Machine-learning estimates, not calculations

Formula; Space group; System; Theory; Remark; Result
A-type La2O3; -; nearest-neighbor pair of a missing O atom and Mo at a La site; ML-predicted HSE06; shallow levels aren't counted; transition level for +1/0 relative to the VBM 3.98 eV
bixbyite In2O3; -; Mo on In's site next to interstitial H; ML-predicted HSE06; shallow levels aren't counted; location of ε(+3/+2) above the valence band edge 1.98 eV
Si-I; -; As on Si's site next to interstitial Li; ML-predicted HSE06; shallow levels aren't counted; (+2/0) level measured from the valence band maximum 0.89 eV
alpha-quartz SiO2; P3221; nearest-neighbour configuration of one Hf atom in place of a host Si atom and the S-on-O substitution; ML-estimated HSE06; shallow levels aren't counted; +2/+1 level relative to the VBM 1.23 eV
4H-SiC; P63mc; Pt substituting for Si immediately neighbouring a single Cl atom replacing C; ML-HSE06; shallow levels aren't counted; transition level above valence band (+1/0) 2.06 eV
wurtzite AlN; P63mc; single Fe atom replacing Al immediately neighbouring a single Zr atom replacing Al; ML-estimated HSE06; shallow levels aren't counted; E(-1/-2) − E_VBM 5.51 eV
monoclinic HfO2; -; yttrium in place of one hafnium atom paired with a sodium atom at an interstitial site; ML-HSE06; shallow levels aren't counted; ε(+1/0) referenced to the valence band edge 0.29 eV
alpha-Al2O3; R-3c; Sn at a site normally held by Al and Ca at a site normally held by Al side by side; ML-estimated HSE06; shallow levels aren't counted; transition level for 0/-2 relative to the VBM 6.21 eV
Hf0.5Zr0.5O2 in hafnia's polar orthorhombic form, with Hf and Zr in alternate (001) planes; -; H interstitial with one Ga atom in place of a host Zr atom as its nearest neighbour; estimated HSE06; shallow levels aren't counted; location of ε(0/-2) above the valence band edge 4.23 eV
monoclinic ZrO2; -; single Li atom replacing Zr and a single N atom replacing O on neighbouring sites; estimated HSE06; shallow levels aren't counted; -2/-4 level relative to the VBM 2.88 eV
zinc-blende SiGe; -; O occupying one Ge site next to Al at a site normally held by Ge, an ordered alloy; ML-estimated HSE06; shallow levels aren't counted; +1/0 charge-state transition energy above the VBM 0.53 eV
wurtzite GaN; P63mc; P_N substitution paired with Y in place of one Ga atom; estimated HSE06; shallow levels aren't counted; position of the +1/0 level above the VBM 0.42 eV
wurtzite ZnO; P63mc; Be on Zn's site next to Ga on O's site; ML-HSE06; shallow levels aren't counted; transition level above valence band (+1/-1) 1.98 eV
rhombohedral LaAlO3; -; complex of substitutional Ca on the Al sublattice and a N interstitial; ML-estimated HSE06; shallow levels aren't counted; thermodynamic charge transition level (+3/+2) from the valence band 0.28 eV
zinc-blende GaAs; -; C_i defect next to substitutional Te on the As site; estimated HSE06; shallow levels aren't counted; transition level above valence band (+1/0) 0.73 eV
β-Ga2O3; C2/m; B-on-Ga substitution with the Nb-on-Ga substitution as its nearest neighbour; ML-predicted HSE06; shallow levels aren't counted; +2/+1 level relative to the VBM 2.88 eV